Machine-learning estimates for known or invented materials (not calculations).

With ML-DFT-r2SCAN, we obtain for Sr2PtIrAs2 (space group Pmmm) a R(633 nm) of 44 %. Calculations on Li2PtF6 (space group P321) with ML-DFT-r2SCAN yield a maximum thickness-mode electromechanical coupling coefficient k_t² of 0.1 %. With ML-r2SCAN+rVV10 with HSE06 band edges, we obtain for AuZn(100) [Pm-3m] on neodymium disulfide (100) [P2_1/c] (remark: this method failed a lab check; 4f levels left out) a p-type Schottky barrier height of 1.4 eV. With ML-DFT-r2SCAN, we obtain for CdCaMg2F8 (space group I-4) a band gap E_g neglecting spin-orbit coupling (r2SCAN) of 6.2 eV. Calculations on ThZr3O8 (space group P-1) with ML-DFT-r2SCAN yield an electronic part of the polarisability (α_el) of 20 Å³ per formula unit. With ML-DFT-r2SCAN, we obtain for Au2CuSi (space group Imm2) an rms Fermi velocity ⟨v_F²⟩^(1/2) of 9 ×10⁵ m/s. With ML-DFT-r2SCAN, we obtain for Rh2Pd3Pt2 (space group P-1) a R(450 nm) of 71 %. Calculations on PrTi2Ga9 (space group P4/mmm) with ML-DFT-r2SCAN yield a DOS at the Fermi level of 0.40 per eV per atom. Calculations on Cs4K4Cr4Se5S5 (space group P-42m) with ML-r2SCAN+rVV10 yield a splitting between the lowest and second-lowest conduction bands of 0.0 eV. With ML-r2SCAN+rVV10, we obtain for aluminum arsenide (110) [F-43m] with a zinc sulfide (0001)A [P6_3mc] [4H polytype] overlayer a potential step due to the interface dipole of 0.3 eV. With ML-DFT-r2SCAN, we obtain for Hf4SbFe3 (space group P4/mmm) a spin polarization P of the electric current of 43 %. With ML-DFT-r2SCAN, we obtain for KZnPO4 (space group C2/c) a shear-wave speed c_s of 2.4 km s⁻¹.